Estimated by a model fitted to DFT

With surrogate HSE, we obtain for a vacancy of O next to interstitial Na in alpha-quartz SiO2 (P3221) (remark: shallow levels aren't counted) an acceptor ionization energy (0/-) of 6.55 eV.
With surrogate HSE, we obtain for a Li dopant on an Y site complexed with a P dopant on an Y site (Li_Y–P_Y) in cubic Y₂O₃ a binding energy ((Li_Y-P_Y)′′′′ formed from Li_Y′′ + P_Y′′, positive means attraction) of -0.41 eV.
With estimated HSE, we obtain for As on Ga's site next to a vacancy of As in zinc-blende GaAs (F-43m) a binding energy ((As_Ga-V_As)′ formed from As_Ga× + V_As′, positive means attraction) of 1.39 eV.
With ML-predicted HSE, we obtain for Li on Al's site next to Mg on Al's site in α-Al2O3 (R-3c) (remark: shallow levels aren't counted) a trap level E_t − E_v (2-/3-) of 2.32 eV.
With ML-estimated HSE, we obtain for a Sc dopant on an In site complexed with a W dopant on an In site (Sc_In–W_In) in zinc-blende InP a binding energy (neutral pair from neutral constituents, positive means attraction) of 0.05 eV.
With ML-estimated HSE, we obtain for an O vacancy complexed with the Ni interstitial (V_O–Niᵢ) in rhombohedral perovskite AlLaO₃ a binding energy (neutral pair from neutral constituents, positive means attraction) of 0.95 eV.
With ML-predicted HSE, we obtain for a Sn dopant on a Hf site complexed with the H interstitial (Sn_Hf–Hᵢ) in monoclinic HfO₂ (No. 14) (remark: shallow levels aren't counted) a trap level E_t − E_v (+/-) of 3.9 eV.
With estimated HSE, we obtain for Au on Si's site next to Au on Si's site in diamond cubic Si (Fd-3m) (remark: shallow levels aren't counted) a trap level E_t − E_v (+/0) of 0.07 eV.
Calculations on Laᵢ diffusion in hexagonal BN (charge state +1) with ML-estimated r²SCAN yield a migration barrier of 0.47 eV.
With ML-estimated HSE, we obtain for a Li dopant on a Zr site complexed with a Sr dopant on a Hf site (Li_Zr–Sr_Hf) in ordered Hf₀.₅Zr₀.₅O₂ (No. 7) (alloy with ordered site occupancy) a binding energy (neutral pair from neutral constituents, positive means attraction) of 1.65 eV.
With ML-predicted r²SCAN, we obtain for Seᵢ diffusion in wurtzite AlN (charge state 0) a migration barrier of 1.42 eV.
Calculations on Te-vacancy-assisted migration of Te-site C in zinc-blende ZnTe (charge state 0) with ML-predicted r²SCAN yield a migration barrier of 1.89 eV.